# Estimates from a network trained on simulations for materials that may not exist (not simulated directly)

| formula | method | remark | work of separation per unit area [J/m²] |
|---|---|---|---|
| Fm-3m K2O (111) deposited on Pnnm FeP2 (101) | ML-r2SCAN+rVV10 | this method failed a lab check | 0.57 |
| P-3m1 La2O3 (0001) deposited on Fm-3m Ni (100) | ML-r2SCAN+rVV10 | this method failed a lab check | 1.87 |
| Pbcn MgTe2O5(010) on F-43m SiC(110) | ML-r2SCAN+rVV10 | this method failed a lab check | 2.13 |
| P4132 Ta3Al2C(100) on C2/c ZrMo2O8(001), fit 2 | ML-r2SCAN+rVV10 | this method failed a lab check | 2.65 |
| P63/mmc Zn (0001) deposited on Amm2 BaTiO3 (100) | ML-r2SCAN+rVV10 | this method failed a lab check | 0.77 |
| Pm-3m HfIr3(110) on I-42d AgGaS2(101) | ML-r2SCAN+rVV10 | this method failed a lab check | 2.55 |
| R-3m KYS2(10-14) on I-42d CuGaS2(101) | ML-r2SCAN+rVV10 | this method failed a lab check | 0.58 |
| Pnma Ca3SiO (001) deposited on I4/mmm Ba2PbO4 (001) | ML-r2SCAN+rVV10 | this method failed a lab check | 1.55 |
| P63/mmc Cr2AlC(10-10) on I-42d CuBS2(101) | ML-r2SCAN+rVV10 | this method failed a lab check | 1.43 |
| Pbcn FeAl3Si2 (001) deposited on F-43m CdSe (100) | ML-r2SCAN+rVV10 | this method failed a lab check | 1.65 |
| Fm-3m CdO (100) deposited on Fm-3m TiC (100) | ML-r2SCAN+rVV10 | this method failed a lab check | 1.51 |
| I-42d MgGeP2 (100) deposited on Pmn21 AgCu2PS4 (110) | ML-r2SCAN+rVV10 | this method failed a lab check | 0.75 |
| Cmcm BaPdS2 (110) deposited on Pnma La2TiO5 (001) | ML-r2SCAN+rVV10 | this method failed a lab check | 0.90 |
| P41212 SiO2(100) on Pm-3m SrMg(110) | ML-r2SCAN+rVV10 | this method failed a lab check | 2.96 |
| P63/mmc Ta3AlC2 (0001) deposited on F-43m CuI (110) | ML-r2SCAN+rVV10 | this method failed a lab check | 1.96 |
| Fd-3m Ag2MoO4(111) on R-3c Ga2O3(0001) | ML-r2SCAN+rVV10 | this method failed a lab check | 1.38 |
| 6H SiC (0001)B deposited on P21/c Ba2Bi2O5 (10-1) | ML-r2SCAN+rVV10 | this method failed a lab check | 2.16 |
| P63mc ZnO(10-10) on P42/mnm SnO2(100) | ML-r2SCAN+rVV10 | this method failed a lab check | 1.23 |
| R3m InGaZnO4(11-20) on P213 RuSi(100) | ML-r2SCAN+rVV10 | this method failed a lab check | 1.98 |
| P21/m HfSe3 (10-1) deposited on Fm-3m PbS (111) | ML-r2SCAN+rVV10 | this method failed a lab check | 0.31 |
| I-42d CuGaSe2 (110) deposited on C2/c Y2SiO5 (20-1) | ML-r2SCAN+rVV10 | this method failed a lab check | 0.80 |
| P63/mmc Sm (0001) deposited on I-42m Cu2CdSiTe4 (103) | ML-r2SCAN+rVV10 | this method failed a lab check | 2.27 |
| P63/mmc Ti (10-11) deposited on I41/a CaMoO4 (001) | ML-r2SCAN+rVV10 | this method failed a lab check | 3.77 |
| Pm-3m Sc3InN (100) deposited on I222 Ag2BaSnS4 (001) | ML-r2SCAN+rVV10 | this method failed a lab check | 2.09 |
| Fm-3m LaS (100) deposited on Pm-3m MgAg (100) | ML-r2SCAN+rVV10 | this method failed a lab check | 1.39 |
| Fm-3m AgBr (111) deposited on P-3m1 Sm2O2Se (01-11) | ML-r2SCAN+rVV10 | this method failed a lab check | 0.76 |
| P63/mmc Mg (10-10) deposited on P63/mcm Zr5Al3C (0001) | ML-r2SCAN+rVV10 | this method failed a lab check | 2.28 |
| Pnma Co2Si(001) on F-43m GaP(110) | ML-r2SCAN+rVV10 | this method failed a lab check | 2.36 |
| R3m NiS(11-20) on Fm-3m Rb2S(110) | ML-r2SCAN+rVV10 | this method failed a lab check | 0.77 |
| P63/mmc V2AlC(0001) on R-3 ZnPdF6(0001) | ML-r2SCAN+rVV10 | this method failed a lab check | 6.08 |
| Fm-3m KH (100) deposited on R-3m Bi4Te3 (10-11), lattice match 2 | ML-r2SCAN+rVV10 | this method failed a lab check | 0.28 |
| Cmcm ZrSi2 (021) deposited on P63/mmc YCuO2 (11-22) | ML-r2SCAN+rVV10 | this method failed a lab check | 1.74 |